Estimated by a model fitted to DFT

ML-estimated DFT-HSE06 run on monoclinic HfO2 (space group P21/c), Ti on Hf's site next to interstitial Cu (remark: shallow levels aren't counted) finished: transition level above valence band (+2/+1) = 2.39 eV